crystal; symmetry; case; functional; remark; result
Ba₃CrRh₂O₉; P-3m1, no. 164; -; ML-r²SCAN; -; shear modulus G 90 GPa
K₃NaSc₃BiSe₈; P6₃/mmc, no. 194; -; ML-DD-RSH-CAM with spin-orbit coupling; -; predicted band gap 2.42 eV
interface of Al₀.₆₂₅Ga₀.₃₇₅As with Al₀.₂₅Ga₀.₇₅As₀.₇₅Sb₀.₂₅, strained to GaAs₀.₈₇₅P₀.₁₂₅ (001); -; -; ML-HSE06+SOC; this method failed a lab check; CBO (Al₀.₂₅Ga₀.₇₅As₀.₇₅Sb₀.₂₅ − Al₀.₆₂₅Ga₀.₃₇₅As) 0.01 eV
NbGe₂(10-10)/Sc₂O₃(100) interface; -; -; ML-r2SCAN+rVV10; this method failed a lab check; work of separation 1.73 J/m²
HfO₂(001) (tetragonal zirconia type) covered by Tl(0001); -; -; ML-r2SCAN+rVV10; this method failed a lab check; work of separation 0.43 J/m²
Nb₄Mo₃Rh; Pmmm, no. 47; -; ML-r²SCAN; -; plasma energy 5.05 eV
Zr₃SiO₈; I-42m, no. 121; Si/Zr site exchange, charge: 0; ML-r²SCAN; -; formation energy of a close antisite pair 1.98 eV
glassy Al₂O₃-SiO₂-La₂O₃ (molar ratio 54.2:33.3:12.5); -; -; ML-r2SCAN+rVV10; a learned potential made the glass; mass per unit volume 3.59 g/cm^3